A machine-learned model estimated all of the following values to approximate the stated functional; they are not calculations or measurements. Some random noise has been added.

For reference, the surrogate r²SCAN interfacial segregation energy (energy at the preferred interface site, taking the semiconductor interior as zero) for the sodium interstitial at the interface that Si₃Ge(001) forms with amorphous Ta₀.₈B₀.₂O₂.₃ (remark: an idealized interface; a learned potential made the glass) is -3.99 eV.
At the surrogate HSE level, the binding energy (positive if they attract) (between neutral defects) for a Ba_Hf-Al_i pair in ordered Hf0.5Zr0.5O2 (Pc, an ordered alloy) is about 6.3 eV.
For the defect in diamond cubic elemental silicon (#227) made by adding the Ta_i defect to a vacancy decorated with two S on adjacent substitutional sites (remark: all defects neutral), the surrogate HSE interstitial trapping energy is about 2.5 eV.
The table lists the surrogate HSE binding energy (positive if they attract) (between neutral defects) for the vacancy-niobium pair (VGa–NbGa) in gallium nitride as 3.9 eV.
With exchange and correlation described by surrogate HSE, the binding energy (neutral pair from neutral constituents, isolated defects minus complex) for the complex formed by palladium substituting for zinc and interstitial scandium in zinc telluride is 1.8 eV.
Note that the surrogate HSE binding energy (positive if they attract) (between neutral defects) for the complex formed by the Nb interstitial and a Re substitutional on Al in aluminum nitride is 2.0 eV.
Using surrogate r²SCAN, we find that the dopant segregation energy (positive if the dopant prefers the semiconductor interior to every interface site) for a single arsenic atom replacing Si at the Lu/SiGe(001) interface (remark: an idealized interface) is about -1.5 eV.
For the Be_Si substitutional defect at the boundary between Si(111) and a film of Ti₃Rh₅ (relaxed from COD 1523696) (remark: an idealized interface), the interface segregation energy (referenced to the dopant inside the semiconductor, negative if the best interface site attracts it) expected from surrogate r²SCAN is -1.74 eV.
According to surrogate r²SCAN, the dopant segregation energy for the Ti₅Ge₃/SiGe(110) interface with the Al_Si substitutional defect (remark: an idealized interface) equals -0.5 eV.
Evaluating the impurity-modified work of separation for Sn(100) bonded to Nb-terminated 211 MAX-type Nb₂AlC(0001) with chlorine at 11.0 atoms per nm² in between (remark: not checked against measurements) with surrogate r²SCAN gives 0.2 J/m^2.
